Rough figures, taken from calculations and perturbed at random

approximate r2SCAN predicts that Al_Si–V_Si pair with charge -1 in SiC (3C) (remark: The program warned of excitonic_instability at the lowest form or on the highest hop, so an electronic state may not be the lowest; At the highest saddle the closed shell isn't the lowest electronic state; If the spin changes on the way, to 2 unpaired electrons, the barrier in r2SCAN could be as low as 4.79 eV; If the spin changes on the way, to 2 unpaired electrons, the barrier in HSE06 could be as low as 5.42 eV) has a long-range migration barrier (in all three dimensions) of 5.49 eV.

approximate r2SCAN gives interstitial Ag, q = +2 in HfO2 (monoclinic, unpaired electrons: 1) a migration barrier (within the (1 0 0) plane) of 2.44 eV.